compound	functional	remark	effective work function [eV]
Hf₃Pd/a-HfSiO₄ interface	ML-DFT-r2SCAN	a learned potential made the glass; this method failed a lab check	3.91